Machine-learning estimates, not calculations

Task: estimate the estimated HSE06 result for the first-neighbour pair formed by the Fe interstitial and substitutional Zr on the Al site in wurtzite AlN (remark: shallow levels aren't counted).
Answer: ε(+2/+1) − E_V 2.54 eV

Q: What does ML-HSE06 give for Mg occupying one Ga site directly beside La substituting for Ga in beta-Ga2O3 (remark: shallow levels aren't counted)?
A: The ε(+1/0) referenced to the valence band edge is 0.63 eV.

Task: estimate the estimated HSE06 result for a nearest-neighbor pair of Te at a Si site and Sb in place of one C atom in 4H-SiC (remark: shallow levels aren't counted).
Answer: transition level above valence band (+1/0) 3.05 eV

Q: What does ML-HSE06 give for substitutional Sn on the C site directly beside Si on the C sublattice in cubic diamond (C) (remark: shallow levels aren't counted)?
A: The ε(+1/0) referenced to the valence band edge is 1.18 eV.

Task: estimate the ML-predicted HSE06 result for the 1NN complex of the C_O substitutional defect with substitutional Fe on the Al site in α-Al2O3 (remark: shallow levels aren't counted).
Answer: position of the 0/-1 level above the VBM 3.67 eV

Q: What does ML-HSE06 give for interstitial Co next to interstitial H in rutile GeO2 (P42/mnm) (remark: shallow levels aren't counted)?
A: The energy of the +2/0 transition above the valence band top is 3.59 eV.

Task: estimate the ML-HSE06 result for S on the O sublattice and the Si_Ti substitutional defect side by side in anatase TiO2 (remark: shallow levels aren't counted).
Answer: +6/+4 level, VBM-referenced 1.8 eV

Q: What does ML-HSE06 give for the Br_Si substitutional defect and the F interstitial side by side in zinc-blende SiGe (F-43m) (an ordered alloy) (remark: shallow levels aren't counted)?
A: The +2/0 thermodynamic level (from VBM) is 0.48 eV.

Q: What does ML-estimated HSE06 give for one Cu atom in an interstitial position in the first coordination shell of the N_i defect in monoclinic HfO2 (P21/c) (remark: shallow levels aren't counted)?
A: The ε(+5/+4) referenced to the valence band edge is 0.53 eV.

Q: What does estimated HSE06 give for one Al atom in place of a host Si atom adjacent to the Mo_Si substitutional defect in zircon-type HfSiO4 (remark: shallow levels aren't counted)?
A: The position of the -1/-2 level above the VBM is 6 eV.

Task: estimate the ML-predicted HSE06 result for a complex of a substitutional N atom and interstitial vanadium in diamond cubic silicon (Fd-3m) (remark: shallow levels aren't counted).
Answer: (0/+) donor level above the valence band 0.54 eV

Task: estimate the ML-predicted HSE06 result for interstitial hydrogen next to an extra, interstitial lithium atom in α-GaN (remark: shallow levels aren't counted).
Answer: ε(+2/0) above the valence band maximum 2.21 eV

Task: estimate the ML-HSE06 result for the first-neighbour pair formed by Li at a site normally held by Zr and one Nb atom in place of a host Zr atom in baddeleyite (ZrO2) (remark: shallow levels aren't counted).
Answer: +1/0 thermodynamic level (from VBM) 0.92 eV

Task: estimate the surrogate HSE06 result for the V_O-F_i pair in Hf0.5Zr0.5O2 in hafnia's polar orthorhombic form, with Hf and Zr in alternate (001) planes (remark: shallow levels aren't counted).
Answer: thermodynamic +1/0 level above the valence band 4.22 eV

Task: estimate the ML-predicted HSE06 result for Be occupying one Si site adjacent to substitutional F on the O site in α-quartz SiO2 (P3221) (remark: shallow levels aren't counted).
Answer: position of the +1/0 level above the VBM 0.77 eV

Task: estimate the ML-HSE06 result for W on Y's site next to interstitial Na in bixbyite Y2O3 (remark: shallow levels aren't counted).
Answer: ε(-1/-2) − E_V 5.4 eV

Q: What does ML-estimated HSE06 give for the Ta_Zn substitutional defect as a nearest neighbour of Mg at a site normally held by Zn in zinc-blende ZnS (remark: shallow levels aren't counted)?
A: The 0/-1 ionization level above the VBM is 3.09 eV.

Task: estimate the surrogate HSE06 result for interstitial F next to interstitial H in h-BN (P63/mmc) (remark: shallow levels aren't counted).
Answer: ε(0/-2) referenced to the valence band edge 4.6 eV

Q: What does estimated HSE06 give for one Mo atom in place of a host La atom as a nearest neighbour of a single Ta atom replacing Al in rhombohedral LaAlO3 (R-3c) (remark: shallow levels aren't counted)?
A: The transition level for +4/+3 relative to the VBM is 2.09 eV.

Task: estimate the ML-predicted HSE06 result for Sb in place of one Ca atom beside La on the Ca site in fluorite CaF2 (remark: shallow levels aren't counted).
Answer: location of ε(-1/-2) above the valence band edge 8.24 eV

Task: estimate the estimated HSE06 result for the first-neighbour pair formed by the Te vacancy and a single Nb atom replacing Cd in zinc-blende CdTe (remark: shallow levels aren't counted).
Answer: +2/+1 charge-state transition energy above the VBM 0.92 eV

Q: What does estimated HSE06 give for one B atom in place of a host W atom and B occupying one W site side by side in 2H-WS2 (P63/mmc) (remark: shallow levels aren't counted)?
A: The energy of the 0/-1 transition above the valence band top is 0.42 eV.

Task: estimate the ML-predicted HSE06 result for a single Ga atom replacing Zn in the first coordination shell of N at an interstitial site in wurtzite ZnO (P63mc) (remark: shallow levels aren't counted).
Answer: transition level above valence band (+1/0) 1.06 eV

Task: estimate the ML-estimated HSE06 result for silicon substituting for sulfur paired with a Ni_i interstitial in bulk 2H-MoS2 (remark: shallow levels aren't counted).
Answer: position of the +1/0 level above the VBM 0.16 eV